Machine-learning estimates, not calculations

According to ML-predicted r2SCAN+rVV10, cubic PtSn₂(111) deposited on cubic PrH₂(110) has a work of separation of 1.38 J/m². According to ML-predicted r2SCAN+rVV10, tetragonal NbP(001) deposited on orthorhombic V₃B₄(110) has a work of separation of 4.6 J/m². At the ML-predicted r2SCAN+rVV10 level, cubic Ir(100) deposited on cubic NbRh₃(111) shows a work of separation of 5.59 J/m². At the ML-predicted r2SCAN+rVV10 level, Cmcm CaAg(001) on Fm-3m NaBr(100) (remark: this method failed a lab check: work of separation) shows a work of separation of 0.38 J/m². At the ML-predicted r2SCAN+rVV10 level, tetragonal MoO₂(100) deposited on rhombohedral LaCuO₃(011̄2) shows a work of separation of 1.24 J/m². According to ML-predicted r2SCAN+rVV10, hexagonal Zr₅Ge₃(101̄0) deposited on cubic AlAs(110) (remark: this method failed a lab check: work of separation) has a work of separation of 2.39 J/m². According to ML-predicted r2SCAN+rVV10, Pm-3m ScPt3(100) on Cmcm Sr2Ta2O7(010) (remark: this method failed a lab check: work of separation) has a work of separation of 1.34 J/m². At the ML-predicted r2SCAN+rVV10 level, cubic Al(110) deposited on cubic Ac(100) shows a work of separation of 2.14 J/m². At the ML-predicted r2SCAN+rVV10 level, monoclinic InTaO₄(110) deposited on cubic CdF₂(110) shows a work of separation of 1.98 J/m². At the ML-predicted r2SCAN+rVV10 level, hexagonal AcCl₃(101̄0) deposited on rhombohedral YOF(011̄2) shows a work of separation of 0.39 J/m². According to ML-predicted r2SCAN+rVV10, cubic CaF₂(110) deposited on cubic RbI(110) has a work of separation of 0.31 J/m². At the ML-predicted r2SCAN+rVV10 level, hexagonal Tc(101̄1) deposited on trigonal Ti₃O(0001) shows a work of separation of 5.8 J/m².